Neural-network predictions for real and hypothetical materials (not first-principles results).

compound & functional & remark & result \\
\hline
In$_{0.3125}$Ga$_{0.6875}$As$_{0.75}$Sb$_{0.25}$–Ga$_{0.375}$Al$_{0.625}$As heterointerface, coherently strained to (001)-oriented GaAs & ML-HSE06 + spin-orbit coupling & this method failed a lab check & valence band discontinuity ΔE$_v$ (positive if higher in In$_{0.3125}$Ga$_{0.6875}$As$_{0.75}$Sb$_{0.25}$) 0.9 eV \\
GaAs0.75Sb0.25/AlSb on InAs(001) & ML-HSE06 + spin-orbit coupling & this method failed a lab check & valence band discontinuity ΔE$_v$ (positive if higher in GaAs$_{0.75}$Sb$_{0.25}$) 0.3 eV \\
In$_{0.1875}$Al$_{0.125}$Ga$_{0.6875}$As$_{0.9375}$P$_{0.0625}$–Al$_{0.5}$In$_{0.5}$P heterointerface, coherently strained to (001)-oriented InP & ML-HSE06 + spin-orbit coupling & this method failed a lab check & valence band discontinuity ΔE$_v$ (positive if higher in In$_{0.1875}$Al$_{0.125}$Ga$_{0.6875}$As$_{0.9375}$P$_{0.0625}$) 0.6 eV \\
Ga$_{0.9375}$Al$_{0.0625}$As–Ga$_{0.3125}$Al$_{0.6875}$As heterointerface, coherently strained to (001)-oriented AlP & ML-HSE06 + spin-orbit coupling & this method failed a lab check & valence band discontinuity ΔE$_v$ (positive if higher in Al$_{0.0625}$Ga$_{0.9375}$As) 0.4 eV \\
In0.1875Al0.8125As0.3125Sb0.6875/Hg0.5625Cd0.4375S0.75Te0.25 on CdTe(001) & ML-HSE06 + spin-orbit coupling & this method failed a lab check & valence band discontinuity ΔE$_v$ (positive if higher in In$_{0.1875}$Al$_{0.8125}$As$_{0.3125}$Sb$_{0.6875}$) 0.4 eV \\
In$_{0.625}$Ga$_{0.375}$As$_{0.875}$Sb$_{0.125}$–Ga$_{0.4375}$Al$_{0.5625}$Sb heterointerface, coherently strained to (110)-oriented In$_{0.3125}$Ga$_{0.6875}$Sb & ML-HSE06 + spin-orbit coupling & this method failed a lab check & valence band discontinuity ΔE$_v$ (positive if higher in In$_{0.625}$Ga$_{0.375}$As$_{0.875}$Sb$_{0.125}$) -0.1 eV \\
GaP$_{0.8125}$As$_{0.1875}$–Mg$_{0.25}$Zn$_{0.75}$Te heterointerface, coherently strained to (110)-oriented Zn$_{0.125}$Mg$_{0.875}$Se & ML-HSE06 + spin-orbit coupling & this method failed a lab check & valence band discontinuity ΔE$_v$ (positive if higher in GaAs$_{0.1875}$P$_{0.8125}$) 0.0 eV \\
In0.1875Ga0.8125P0.625Sb0.375/Hg0.1875Zn0.1875Mg0.625S on GaAs(110) & ML-HSE06 + spin-orbit coupling & this method failed a lab check & valence band discontinuity ΔE$_v$ (positive if higher in In$_{0.1875}$Ga$_{0.8125}$P$_{0.625}$Sb$_{0.375}$) 2.1 eV \\